# Surrogate-model predictions for materials that may not exist

amorphous Y77Ta23 oxide was studied in ML-r2SCAN+rVV10 (remark: a learned potential made the glass), where its material density equals 6.1 g/cc. Within ML-r2SCAN+rVV10, amorphous In30.3Si5.8Al2.7O61.2 (remark: a learned potential made the glass) is found to have a material density of 6.0 g/cc. amorphous cobalt-zirconium-boron (67 at.% Co, 13 at.% Zr and 20 at.% B) was studied in ML-r²SCAN (remark: a learned potential made the glass), where its material density equals 8.0 g/cc. amorphous Zr48Si37Ba15 oxide was studied in ML-r2SCAN+rVV10 (remark: a learned potential made the glass), where its material density equals 4.3 g/cc.